Learned estimates of DFT results (not simulated directly)

formula, space group, functional, result
La2ZrO5, C2/c, ML-r²SCAN, electronic permittivity 4.5
Sc2Cs3Cl9, R-3c, ML-r²SCAN and r²SCAN+rVV10, electronic permittivity 2.9
MgCuW2O8, P2/c, ML-r²SCAN, electronic permittivity by r2SCAN 5.0
TaCs2I6, Fm-3m, ML-r²SCAN+rVV10 and HSE06, electronic permittivity 4.3
AlScLa2O6, R-3, ML-HSE06, electronic permittivity 4.3
Gd3ONSe2, C2/m, ML-r²SCAN, electronic permittivity 6.2
Hg6Si2O7, C2/m, ML-HSE06, electronic permittivity 4.9
Ge2RuO6, P42/mnm, ML-r²SCAN, electronic permittivity by r2SCAN 6.0
Ge2O3(SO4), Pmn21, ML-r²SCAN and r²SCAN+rVV10, electronic permittivity 2.6
TlF3, C2/c, ML-r²SCAN+U and HSE06, electronic permittivity 3.0
NaLa7Ta7IO32, P1, ML-r²SCAN, electronic permittivity 4.4
Hg6Si2S7, C2/m, ML-r²SCAN, electronic permittivity by r2SCAN 7.1
C6H2O2N2Cl2, P-1, ML-r²SCAN, electronic permittivity 3.3
Cd21ZrO30, Fdd2, ML-r²SCAN, electronic permittivity by r2SCAN 5.5
TiNbO3, P21/c, ML-r²SCAN, electronic permittivity 13
TiMgTb2O6, P21/c, ML-r²SCANh, electronic permittivity 4.3